Task: estimate the ML-r2SCAN result for a TaBe/amorphous Al₂O₃ stack (remark: a learned potential made the glass; this method failed a lab check).
Answer: effective work function 3.88 eV

Q: What does ML-r2SCAN+rVV10 with HSE06 band edges give for a tetragonal MoB(001) contact on tetragonal Ba₃TiS₅(001) (remark: this method failed a lab check)?
A: The Φ_Bn is 0.78 eV.

Q: What does ML-r2SCAN+rVV10 give for cubic ZrO₂(111)/tetragonal TaRu(101) (remark: this method failed a lab check)?
A: The ideal work of separation (W_sep) is 2.66 J m⁻².

Q: What does ML-r2SCAN give for In₂ZnSi (R3̄m)?
A: The elastic shear modulus is 18.6 GPa.

Task: estimate the ML-r2SCAN result for the (111) facet of Ac₃Au₃As₄ (I4̄3d).
Answer: surface energy σ 0.80 J m⁻²

Q: What does ML-r2SCAN with HSE06 band edges give for a Ni₅Ga₃ contact on Si(110), with segregated Ba (remark: this method failed a lab check)?
A: The Φ_Bn is 0.41 eV.

Q: What does ML-r2SCAN+rVV10 give for Tl4SbAsO5 (I-4)?
A: The hole effective mass m_h* is 1.26 m_e.

Q: What does ML-r2SCAN give for YLa3Au4 (Im-3m)?
A: The plasma frequency ω_p is 4.84 eV.

Q: What does ML-r2SCAN+rVV10 give for the (101̄0) facet of Cs₂Cd₂Si₂O₇ (P31m)?
A: The surface energy σ is 0.64 J m⁻².

Task: estimate the ML-r2SCAN result for Ca7Cd(O2)8 (P1).
Answer: estimated bandgap 3.32 eV

Task: estimate the ML-r2SCAN result for LaRu2AlC (Cmcm).
Answer: K_0 149 GPa

Task: estimate the ML-r2SCAN+rVV10 result for FrAuNpSe₃ (Cmcm).
Answer: estimated bandgap 0.79 eV